Fm-3m Pt(111) on F-43m GaP(100) was studied in ML-r2SCAN+rVV10 with HSE06 band edges (remark: this method failed a lab check), where its electron injection barrier equals 1.54 eV. the orthorhombic CoGe2(201)/cubic CrN(100) interface was studied in ML-r2SCAN+rVV10 with HSE06 band edges (remark: this method failed a lab check), where its electron injection barrier equals 0.54 eV.